# Surrogate-model predictions

| crystal | symmetry | system | method | remark | result |
|---|---|---|---|---|---|
| monoclinic Cu2K4Te2Se | Pc | - | ML-HSE06 | - | estimated band gap Eg 2.4 eV |
| rhombohedral TiHfN | R-3c | - | ML-r²SCAN | - | shear modulus G 97 GPa |
| glassy Te41Si30Se22Ru7 | - | - | ML-HSE06 | a learned potential made the glass | estimated energy gap excluding band tails 2.0 eV |
| monoclinic VKSe3 | C2/c | - | ML-r2SCAN+rVV10 | - | shear modulus G 7 GPa |
| trigonal SiSe2 | P-3m1 | (0001) face | ML-r2SCAN+rVV10 | - | γ_surf 0.2 J m-2 |
| tetragonal Cd7Be8MgGe16S32 | I-4 | (100) face | ML-r²SCAN | - | γ_surf 0.4 J m-2 |
| largely disordered OsPb on amorphous HfSiO4 | - | - | ML-r²SCAN | a learned potential made the glass; this method failed a lab check | WF_eff 4.2 eV |
| Ti2GaN(0001) [P6_3/mmc]/CaPdF6(01-12) [R-3] | - | - | ML-r2SCAN+rVV10 | this method failed a lab check | W_sep 6.9 J m-2 |
| trigonal Au3La2Sc | P-3m1 | (10-11) face | ML-r²SCAN | - | γ_surf 1.0 J m-2 |
| Ca in the Ir matrix (T = 600 K) | - | - | ML-r²SCAN | - | free energy of solute segregation to grain boundaries -1.5 eV |
| monoclinic B8O | Cm | - | ML-r²SCAN | - | effective hole mass 0.6 m_e |
| amorphous Fe80Si20 oxide | - | - | ML-r²SCAN | a learned potential made the glass | static relative permittivity εr 12 |
| glassy Si0.56Sc0.28Ti0.16OxNy (N/(N+O) = 0.27) | - | - | ML-HSE06 | a learned potential made the glass | estimated bandgap with tail states 3.4 eV |
| CaNbSnO6 | R-3 | - | ML-r2SCAN+U | - | estimated band gap Eg 0.0 eV |
| triclinic Zn7Au4Cu | P-1 | vacancy-mediated Au self-diffusion, path: the easiest | ML-r2SCAN on a learned potential's paths | - | migration energy 0.9 eV |
| trigonal Cu5F8 | P321 | - | ML-r²SCAN | - | shear modulus G 12 GPa |
| amorphous Si0.9Al0.1O1.19N0.51 on 4H-SiC | - | - | ML-r2SCAN with hybrid band edges | a learned potential made the glass; this method failed a lab check | electron injection barrier 2.3 eV |
| RhTe(10-10) [P6_3/mmc] deposited on LiB3O5(100) [Pna2_1] | - | - | ML-r2SCAN+rVV10 with HSE06 band edges | this method failed a lab check | barrier height ΦBn 4.0 eV |
| In0.5Al0.0625Ga0.4375As–In0.5625Ga0.4375As0.8125P0.1875 heterointerface on a (110) GaAs substrate | - | - | ML-HSE06 with spin–orbit coupling | this method failed a lab check | electron barrier from In0.5Al0.0625Ga0.4375As into In0.5625Ga0.4375As0.8125P0.1875 0.0 eV |
| amorphous Sb26Si21S10Te22Se21 | - | - | ML-r2SCAN+D3 | a learned potential made the glass | estimated energy gap excluding band tails 1.4 eV |
| glassy Al2O3-doped Nb2O5 (8 mol% Al2O3) | - | - | ML-r²SCAN | a learned potential made the glass | static relative permittivity εr 22 |
| monoclinic Sr17Si9AgRuO39 | C2 | - | ML-r²SCAN | - | effective hole mass 20 m_e |
| glassy Al0.55Si0.45OxNy (N/(N+O) = 0.09) | - | - | ML-r2SCAN+rVV10 | a learned potential made the glass | energy of formation -2.9 eV per atom |
| cubic NbInF6 | Fm-3m | - | ML-HSE06 | - | ε∞ 2.1 |